Q: What does ML-r2SCAN+rVV10, quasi-harmonic to first order give for tetragonal Cd₃O₂Se [I4̄m2]?
A: The average linear CTE at 300 K (r2SCAN) is 2 ppm/K.

Q: What does ML-r2SCAN meta-GGA give for VH₂ deposited on CdS(101̄0)?
A: The interfacial energy is 0.8 J/m2.

Task: estimate the ML-r2SCAN+rVV10 with HSE06 band edges result for La on Hg's site in HgCdTeSe [R3m] (remark: further charges may be stable).
Answer: (0/1+) CTL above the VBM 0.4 eV

Q: What does ML-r2SCAN+U give for RbSrRuO3 [C2/m]?
A: The shear modulus G is 38 GPa.

Task: estimate the ML-r2SCAN+rVV10 with HSE06 band edges result for cubic CaF₂(110) on cubic SrO(100), fit 2.
Answer: VBO (film − the substrate) -3.8 eV

Q: What does ML-HSE06 hybrid DFT give for a Cl dopant on a F site in α-PbO2-type MgF₂ (remark: further charges may be stable)?
A: The (0/1+) CTL above the VBM is 1.8 eV.

Task: estimate the ML-r2SCAN meta-GGA result for Ac and Y on each other's sites in rhombohedral Ac₃YGa₆O₁₄ [R3̄] (charge: 0).
Answer: antisite pair formation energy (nearby sites) 0.3 eV

Task: estimate the ML-r2SCAN meta-GGA result for tetragonal MgRhZn₂ [P4/mmm].
Answer: Drude plasma energy ħΩ_p 6.2 eV

Q: What does ML-r2SCAN meta-GGA give for a dilute As solute in body-centered cubic Mo?
A: The enthalpy of dissolution of the solute from its elemental form is 0.5 eV.

Q: What does ML-HSE06 hybrid DFT give for O on F's site in Ba3Al2F12 [Pnnm] (remark: further charges may be stable)?
A: The (1-/0) CTL above the VBM is 3.3 eV.

Task: estimate the ML-r2SCAN+rVV10 result for C18H26N4O12Zn [P-1].
Answer: bulk modulus 22 GPa

Q: What does ML-r2SCAN meta-GGA give for a (101̄) slab of monoclinic Sr₃Al₂As₄ [C2/c]?
A: The VBM depth below vacuum is 4.0 eV.

Task: estimate the ML-r2SCAN meta-GGA result for melt-quenched amorphous Si₀.₇₁Sr₀.₂₄Ta₀.₀₅O₁.₄₃N₀.₂₃ (remark: a learned potential made the glass).
Answer: ΔEf -2.7 eV per atom

Task: estimate the ML-r2SCAN+rVV10 with HSE06 band edges result for AgMg(110) on BaWO4(101) (scheelite structure).
Answer: electron Schottky barrier 1.6 eV

Task: estimate the ML model of a dielectric-dependent hybrid + SOC result for the junction between NaSbO₃ and PbHf₀.₅Ti₀.₅O₃, coherently strained to (001)-oriented Sr₀.₅Pb₀.₅Hf₀.₅Ti₀.₅O₃ (remark: this method failed a lab check).
Answer: CBO (second layer − the first layer) 1.9 eV

Task: estimate the ML-r2SCAN meta-GGA result for the IrZn–a-HfO₂ interface (remark: a learned potential made the glass; this method failed a lab check).
Answer: eWF 4.0 eV

Q: What does ML-r2SCAN meta-GGA give for the Ru₃W–a-HfO₂ interface, interfacial oxygen 7 nm⁻² (remark: a learned potential made the glass)?
A: The unrelaxed Wad is 2.3 J/m2.

Q: What does ML-r2SCAN+rVV10 with HSE06 band edges give for cubic PbSe(100) on hexagonal MoS₂(0001)?
A: The VBO (film − the substrate) is 1.0 eV.

Q: What does ML-r2SCAN meta-GGA give for a dilute Fe solute in tetragonal Ge [I4₁/amd]?
A: The enthalpy of dissolution of the solute from its elemental form is 1.1 eV.

Q: What does ML-r2SCAN meta-GGA give for Mn-doped Ag at 650 K?
A: The segregation free energy at grain boundaries (ΔF_seg) is 0.0 eV.

Q: What does ML-r2SCAN+U+rVV10 give for triclinic TlMoBr₆ [P1̄]?
A: The average electron effective mass is 1.3 m_0.

Q: What does ML-r2SCAN meta-GGA give for Ba2NiZn2 [C2/m]?
A: The predicted band gap is 0.0 eV.

Task: estimate the ML-r2SCAN with HSE06's shift result for amorphous Ti43W22Ge18Ga17 oxide (remark: a learned potential made the glass; this method failed a lab check).
Answer: predicted E_Tauc 4.2 eV

Q: What does ML-r2SCAN+rVV10 give for hexagonal RbCeCoSe₃ [P6̄2c]?
A: The average electron effective mass is 13 m_0.